Output of a DFT surrogate for materials that may not exist

[ML-DFT-r2SCAN] LuAl3N4 in Cm, temp. 300 K: isotopically pure lattice thermal conductivity = 45 W/(m K)
[ML-r2SCAN+rVV10] In2MgTe4 in P1: mean lattice thermal conductivity with one isotope of each element at 300 K by the Boltzmann equation in r2SCAN = 2.56 W/(m K)
[ML-DFT-r2SCAN] Li2B4O7 in I41cd, at 300 K: isotopically pure lattice thermal conductivity = 2.63 W/(m K)
[ML-DFT-r2SCAN] BiAs2N3O12 in Cmme, at 300 K: isotopically pure lattice thermal conductivity = 1.12 W/(m K)
[ML-DFT-r2SCAN] Te4Se4S4I2O21 in Pmma: mean lattice thermal conductivity with one isotope of each element at 300 K by the Boltzmann equation in r2SCAN = 0.92 W/(m K)
[ML-DFT-r2SCAN] Ca3Fe(BO3)3 in R-3, temp. 300 K: isotopically pure lattice thermal conductivity = 2.24 W/(m K)
[ML-DFT-r2SCAN] ScCrO4Cl in P-1, temperature: 300: mean lattice thermal conductivity with one isotope of each element at 300 K by the Boltzmann equation in r2SCAN = 2.07 W/(m K)
[ML-r2SCAN+rVV10] Be3Cd21In8Ag8S40 in P21/c, at 300 K: isotopically pure lattice thermal conductivity = 0.98 W/(m K)
[ML-r2SCAN+rVV10] HoHSe in P-6m2, temp. 300 K: isotopically pure lattice thermal conductivity = 29.1 W/(m K)
[ML-DFT-r2SCAN] GaCrSiO5 in Pnnm, temp. 300 K: isotopically pure lattice thermal conductivity = 11.8 W/(m K)
[ML-DFT-r2SCAN] Tl2Si2Pt4O13 in P21/c, temperature: 300: mean lattice thermal conductivity with one isotope of each element at 300 K by the Boltzmann equation in r2SCAN = 6.5 W/(m K)
[ML-r2SCAN+rVV10] Na3TaSe3S in R3m, at 300 K: isotopically pure lattice thermal conductivity = 0.57 W/(m K)
[ML-DFT-r2SCAN] MgPtSc2O6 in R-3, at 300 K: isotopically pure lattice thermal conductivity = 12.3 W/(m K)
[ML-r2SCAN+rVV10] Ca3In2P4 in Pnnm: mean lattice thermal conductivity with one isotope of each element at 300 K by the Boltzmann equation in r2SCAN = 2.67 W/(m K)
[ML-DFT-r2SCAN] Ca3SnO3Te in Pmn21, temp. 300 K: isotopically pure lattice thermal conductivity = 3.07 W/(m K)
[ML-r2SCAN+rVV10] Sc2SeS2 in Immm, temperature: 300: mean lattice thermal conductivity with one isotope of each element at 300 K by the Boltzmann equation in r2SCAN = 10.4 W/(m K)
[ML-r2SCAN+rVV10] CsBI4 in F-43m, temp. 300 K: isotopically pure lattice thermal conductivity = 0.273 W/(m K)
[ML-r2SCAN+rVV10] Ca4TiN4 in P-1: mean lattice thermal conductivity with one isotope of each element at 300 K by the Boltzmann equation in r2SCAN = 5.5 W/(m K)
[ML-r2SCAN+rVV10] Cd4Se3S in Pmn21, at 300 K: isotopically pure lattice thermal conductivity = 4.9 W/(m K)
[ML-r2SCAN+U] BaMn2Fe4O11 in Cc, temp. 300 K: isotopically pure lattice thermal conductivity = 6.6 W/(m K)
[ML-DFT-r2SCAN] Rb2KP in F-43m, temperature: 300: mean lattice thermal conductivity with one isotope of each element at 300 K by the Boltzmann equation in r2SCAN = 0.74 W/(m K)
[ML-r2SCAN+rVV10] K2BaCdP2 in Pmc21: mean lattice thermal conductivity with one isotope of each element at 300 K by the Boltzmann equation in r2SCAN = 1.29 W/(m K)
[ML-DFT-r2SCAN] In4S3 in Cmc21, temp. 300 K: isotopically pure lattice thermal conductivity = 0.67 W/(m K)
[ML-DFT-r2SCAN] Tm2Sn2O7 in C2/m, temp. 300 K: isotopically pure lattice thermal conductivity = 4.6 W/(m K)